According to ML-DFT-r2SCAN, a dilute Ca dopant in cubic Ti in #217 has a heat of solution from its element of 2.02 eV. At the ML-DFT-r2SCAN level, a neutral Rh vacancy defect in cubic RhRuSn₂ in #225 (Rh-rich) shows a formation energy of 0.10 eV. At the ML-r²SCAN+U level, trigonal Cl₉F₉K₆Na₄U₂ in #164 shows an estimated band gap of 1.85 eV. According to ML-r²SCAN+rVV10, a-Nb₀.₄₈La₀.₃₅Si₀.₁₇O₂.₀₆₅ (remark: a learned potential made the glass) has a density of 4.95 g/cm³. At the ML model of the study of a defect (r²SCAN+rVV10, against HSE06's band edges, with one trapped carrier's self-interaction removed) level, La on Hg's site in HgS in P3221 (remark: further charges may be stable) shows a defect's formation energy in mid-gap, under the growth that favours it of 1.06 eV. According to ML-DFT-HSE06, cubic O₈Pb₆Si in #216 has an estimated band gap of 3.08 eV. According to ML-DFT-r2SCAN, HfMo on amorphous Al2O3 with 2 O/nm² between them (remark: a learned potential made the glass) has a unrelaxed work of separation of 3.15 J/m². According to ML-r²SCAN+rVV10, triclinic C₂₄H₃₂Br₂N₈O₂Pt in #2 has a hole mass of 13.3 m_e. According to ML-r²SCAN with HSE06 band edges, interstitial S in cubic Ga₂MgS₄ in #227 (remark: further charges may be stable) has a transition level above valence band (+1/0) of 0.90 eV. According to ML-DFT-r2SCAN, V/Co site exchange in tetragonal Co₁₁V₆ in #88 (charge: 0) has an energy to exchange two nearby atoms of 0.24 eV. According to ML-r²SCAN+rVV10 with HSE06 band edges, rhombohedral NaYS₂(101̄4) grown on orthorhombic GeSe(100) has a valence offset (film less substrate) of -1.37 eV. At the ML-DFT-HSE06 level, C on O's site in PtP2O6 in Pmna (remark: further charges may be stable) shows a transition level above valence band (0/-1) of 2.07 eV. According to ML-r²SCAN+rVV10 with HSE06 band edges, the Os(101̄0)/single-layer BiOCl contact (remark: this method failed a lab check) has an electron barrier of -0.22 eV. According to an ML model of the study of a defect (r²SCAN, against HSE06's band edges), interstitial Ni in GeSi3 in P-4m2 (remark: further charges may be stable) has a defect's formation energy in mid-gap, under the growth that favours it of 1.94 eV. According to ML-DFT-r2SCAN, the (104) surface of tetragonal Cr₃FeV₄ in #123 has an adsorption energy of O by r2SCAN of -2.69 eV. At the ML-r²SCAN+rVV10 level, a-Si-C-H-N (44 at.% C, 7 at.% H and 4 at.% N, balance Si, mass density 2.078 g cm⁻³) (remark: a learned potential made the glass) shows a formation energy of 0.22 eV/atom. At the ML-r²SCAN+rVV10 level, hexagonal BaTe₃Ti in #194 shows a formation energy of -1.29 eV per atom. At the ML-DFT-r2SCAN level, the (201) surface of tetragonal Nb₂ReSi₂ in #127 shows an adsorption energy of O by r2SCAN of -1.62 eV. According to ML-DFT-r2SCAN, hexagonal O₄Sn₃Sr in #190 has a bulk modulus of 37.9 GPa. According to ML-r²SCAN+rVV10, triclinic C₁₆H₁₄BrNO in #1 has an electron effective mass of 6.2 electron masses. According to ML-DFT-r2SCAN, amorphous scandium tellurium oxynitride (Te/(Sc+Te) = 0.43, N/(N+O) = 0.28) (remark: a learned potential made the glass) has a formation energy of -2.03 eV/atom. According to an ML model of a dielectric-dependent hybrid+SOC, the β-Ga₁.₂₅Al₀.₇₅O₃–β-Al₀.₂₅In₀.₅Ga₁.₂₅O₃ heterointerface (substrate: β-Al₀.₇₅Ga₁.₂₅O₃(2̄01)) (remark: this method failed a lab check) has an electron barrier from the first layer into the second of -0.74 eV. According to ML-HSE06+SOC, GaAs0.5625Sb0.4375/GaAs on Ge(110) (remark: this method failed a lab check) has an electron barrier from the first layer into the second of -0.05 eV. At the ML-DFT-r2SCAN level, the (101̄3) surface of hexagonal C₂TiZr in #194 shows a work function of 3.40 eV.